Estimates, from a fitted model

The ML-estimated total thermal conductivity of Li2HoLuCl8 is close to 1.21 W m⁻¹ K⁻¹.
The ML-estimated thermal conductivity of Na2ZrTeO6 is 4.12 W/(m K) at ambient temperature.
The ML-estimated thermal conductivity of LaAl0.3Si1.7 has a value of 0.15 W/(cm K).
In Rb3Al4V, ML-estimated thermal conductivity is 0.97 W/(m K).
Sr4ErGa3O10 (Cm) has an ML-estimated thermal conductivity that is 0.73 W m⁻¹ K⁻¹.
Chapter 3 focuses on KErGeSe4, with an ML-estimated thermal conductivity of 2.03 W m⁻¹ K⁻¹.
A: SrCr2S4 has an ML-estimated thermal conductivity of 2.80 W m⁻¹ K⁻¹.
This thesis concerns V2Se3, which has an ML-estimated thermal conductivity of 1.8 W/(m K).